Within ML-RPBE, WCs2O4(100) surface (Pnma) is found to have a RPBE ΔE_ads(*H) of 1.3 eV. La3LiO5(011) surface (P2_1) was studied in ML-DFT-r2SCAN, where its ionization energy equals 4.8 eV.